crystal  functional  remark  work of separation [J/m²]
Ir (111)/Ti2N (101) interface  ML-r2SCAN+rVV10  this method failed a lab check  4.34
Pt(001) on Ta-ended TaN(0001) (ε-TaN structure)  ML-r2SCAN+rVV10  this method failed a lab check  6.50
Co(0001) on LiF(110) (rock salt structure)  ML-r2SCAN+rVV10  this method failed a lab check  0.59
Cr (110)/Y2SiO5 (001) interface  ML-r2SCAN+rVV10  this method failed a lab check  1.42